## C2/m TaSb2(20-1) on F-43m BeSe(110)
ML-r2SCAN+rVV10 results
remark: this method failed a lab check
work of interfacial separation: 0.26 J/m²

## Pnma GeS(100) on Fm-3m CeO2(111)
ML-r2SCAN+rVV10 results
remark: this method failed a lab check
work of interfacial separation: 0.55 J/m²

## tetragonal TaMoN (001) on a cubic YPt3 (100) substrate
ML-r2SCAN+rVV10 results
remark: this method failed a lab check
work of interfacial separation: 2.96 J/m²

## cubic ErMg (111) on a cubic PbSe (100) substrate
ML-r2SCAN+rVV10 results
remark: this method failed a lab check
work of interfacial separation: 2.30 J/m²

## cubic Al (100) on an orthorhombic MoO3 (100) substrate
ML-r2SCAN+rVV10 results
remark: this method failed a lab check
work of interfacial separation: 2.20 J/m²

## cubic Cs2PtCl6 (111) on a cubic AlAs (110) substrate
ML-r2SCAN+rVV10 results
remark: this method failed a lab check
work of interfacial separation: 0.28 J/m²

## orthorhombic RuB2 (110) on a tetragonal Ir3Si (101) substrate
ML-r2SCAN+rVV10 results
remark: this method failed a lab check
work of interfacial separation: 4.46 J/m²

## hexagonal Zn (0001) on a cubic Ho2O3 (100) substrate
ML-r2SCAN+rVV10 results
remark: this method failed a lab check
work of interfacial separation: 1.14 J/m²